These calculated values have been blurred a little, so none is exact.

For a Mg dopant on a Hf site paired with a N dopant on an O site in ferroelectric orthorhombic hafnium oxide, the metastable charge-state transition level (3+/4+) under the CBM expected from approximate HSE06 is 6.07 eV.
For a S dopant on an O site paired with a H interstitial in monoclinic hafnium oxide (P2₁/c) (remark: S_O–H_i(+7) is lower with its parts further apart; S_O–H_i(+7) may not be converged; a level of S_O–H_i may be missing), the approximate HSE06 metastable charge-state transition level (6+/7+) under the CBM is 3.90 eV.
Approximate HSE06 predicts the metastable charge-state transition level (2-/-) under the CBM for Ga on Si's site next to interstitial K in α-quartz SiO2 (P3221) (remark: the host may rearrange around Ga_Si–K_i(-2); some electrons of Ga_Si–K_i(-2) may be the host's own) to be about 1.69 eV.
In the approximate HSE06 description of an As dopant on a N site paired with a native Ga interstitial in GaN (gallium nitride), the metastable charge-state transition level (+/2+) under the CBM is about 1.05 eV.
Approximate HSE06 predicts the metastable charge-state transition level (+/2+) under the CBM for P on N's site next to interstitial N in wurtzite GaN (P63mc) to be 1.8 eV.
For reference, the approximate HSE06 metastable charge-state transition level (3+/4+) under the CBM for a F dopant on an O site paired with a N dopant on an O site in C-type scandium oxide is 4.2 eV.
Using approximate HSE06, we find that the metastable charge-state transition level (0/+) under the CBM for a vacancy on the Ti sublattice paired with a H interstitial in rutile (titanium dioxide) (remark: sensitive to the host's soft mode; the host may rearrange around v_Ti–H_i(+1); the host may rearrange around v_Ti–H_i(0)) is about 2.32 eV.
The approximate HSE06 data give the metastable charge-state transition level (5+/6+) under the CBM for a Be dopant on an Al site paired with a C dopant on a N site in AlN (aluminum nitride) (remark: Be_Al–C_N(+6) can rearrange into a lower defect; Be_Al–C_N(+6) may not be converged) as 4.94 eV.
With exchange and correlation described by approximate HSE06, the metastable charge-state transition level (2+/3+) under the CBM for a Mg dopant on an In site paired with a N dopant on an O site in bixbyite indium oxide is about 1.6 eV.
